Machine-learning estimates, not calculations

surrogate HSE gives a Sc substitutional next to an In substitutional in diamond cubic Si (remark: shallow levels aren't counted) an E(-/0) - E$_{VBM}$ of 0.88 eV.
estimated HSE gives O on As's site next to Re on Al's site in zinc-blende AlAs (space group F-43m) (remark: shallow levels aren't counted) an E(-/0) - E$_{VBM}$ of 1.44 eV.
ML-HSE predicts that Cl on the N site next to Cl on the N site in wurtzite GaN (remark: shallow levels aren't counted) has an E(0/2+) - E$_{VBM}$ of 3.09 eV.
surrogate HSE predicts that Sr on the B site next to In on the B site in cubic BAs (remark: shallow levels aren't counted) has an E(-/0) - E$_{VBM}$ of 0.99 eV.